According to ML-r2SCAN+rVV10, P42/mnm TaO2(100) on I41/a BaAu2O4(112) (remark: this method failed a lab check) has a work of separation of 3.45 J/m². According to ML-DFT (r2SCAN), crystalline Ta₃NbC₄ on top of a-ZrO₂, with 7 interfacial O atoms per nm² (remark: a learned potential made the glass) has a unrelaxed work of separation of 2.87 J/m².